Estimated by a model fitted to DFT

| Formula | Space group | Case | Method | Migration barrier [eV] |
|---|---|---|---|---|
| WS2 | P63/mmc | Be migration by the interstitial mechanism, bulk 2H, charge 0 | estimated hybrid DFT (HSE06) | 0.9 |
| β-gallium sesquioxide | C2/m | molybdenum diffusing interstitially, q = +6 | surrogate DFT (r2SCAN) | 1.96 |